## distrontium silicide (Sr₂Si) (Pnma), (001) surface
ML-r2SCAN+rVV10 results
E_vac − E_VBM: 2.45 eV

## Dy₉Li₆MnP₆Si₂ (P6₃/mmc)
ML-r²SCAN results
bulk modulus B_0: 71 GPa

## cadmium thioindate (CdIn₂S₄) (I-42m), (103) surface
ML-r2SCAN+rVV10 results
E_vac − E_VBM: 6.43 eV

## alpha-zinc aluminum sulfide, Mg dopant on an Al site (Mg_Al)
ML-r2SCAN with HSE06 band edges results
remark: further charges may be stable
(-/0) defect level above the top of the valence band: 0.40 eV

## Pm-3m CoAl(110)/P-4m2 Ga₂AsP(100) [zincblende (110)] interface
ML-r2SCAN+rVV10 results
remark: this method failed a lab check
ideal work of separation (W_sep): 2.22 J m⁻²

## C₃GaMg₇N₇Si₄ (Pm), for T = 300 K
ML-r²SCAN results
κ_L (isotopically pure): 25.8 W/(m·K)

## Ca2FeGaO6 (P-1)
ML-r2SCAN+U+rVV10 results
predicted E_g: 0.82 eV

## Pb(001) bonded to YF₃(010)
ML-r2SCAN+rVV10 with HSE06 band edges results
Schottky barrier to the conduction band: 3.46 eV